Surrogate-model predictions

At the estimated r²SCAN+rVV10 level, tetragonal Ti5Si4(001)/L12 ScRh3(111) shows a work of separation W_sep of 4.3 J m-2. At the estimated r²SCAN+rVV10 level, hexagonal Ru7B3(11-20)/triclinic Te3SeO8(001) (remark: this method failed a lab check: work of separation) shows a work of separation W_sep of 1.6 J m-2. At the estimated r²SCAN+rVV10 level, rhombohedral Ni3S2(21-31)/hexagonal Co(10-10) shows a work of separation W_sep of 2.3 J m-2. According to estimated r²SCAN+rVV10, Im-3m Na(100) on F-43m CdS(100) (remark: this method failed a lab check: work of separation) has a work of separation W_sep of 1.6 J m-2. At the estimated r²SCAN+rVV10 level, matlockite-type PbBrF(001)/cubic SrTe(100) shows a work of separation W_sep of 0.3 J m-2. At the estimated r²SCAN+rVV10 level, orthorhombic Pt2Ge3(100)/orthorhombic Al2TiO5(010) (remark: this method failed a lab check: work of separation) shows a work of separation W_sep of 0.9 J m-2. According to estimated r²SCAN+rVV10, I222 Ag2BaSnS4(010) on I41/amd TiO2(101) has a work of separation W_sep of 0.3 J m-2. According to estimated r²SCAN+rVV10, P21/m Ir4Si5(001) on Fm-3m TiN(100) has a work of separation W_sep of 2.1 J m-2. At the estimated r²SCAN+rVV10 level, cubic SrTiO3(110)/cubic SiC2N4(110) shows a work of separation W_sep of 1 J m-2. At the estimated r²SCAN+rVV10 level, orthorhombic BaAg2(011)/Fe2P-type Pd2Si(11-21) shows a work of separation W_sep of 1.8 J m-2. According to estimated r²SCAN+rVV10, cubic ZrB12(111)/TiO2(101) (I41/amd) (remark: this method failed a lab check: work of separation) has a work of separation W_sep of 1.6 J m-2. At the estimated r²SCAN+rVV10 level, Fm-3m GeTe(100) on I4/mmm Ba2SnO4(001) shows a work of separation W_sep of 0.8 J m-2. According to estimated r²SCAN+rVV10, Li(110) bonded to V-terminated VB2(0001) (aluminium diboride type) (remark: this method has passed no lab check, and failed one on pairs that react) has a work of separation W_sep of 2.1 J m-2. At the estimated r²SCAN+rVV10 level, tetragonal TiAl(101)/rhombohedral NaInSe2(11-20) (remark: this method failed a lab check: work of separation) shows a work of separation W_sep of 1.8 J m-2. According to estimated r²SCAN+rVV10, tetragonal Ni3P(110)/cubic RuAl(110) has a work of separation W_sep of 3.4 J m-2. According to estimated r²SCAN+rVV10, cubic ScPt(110)/trigonal TiTe2(0001) has a work of separation W_sep of 1.4 J m-2.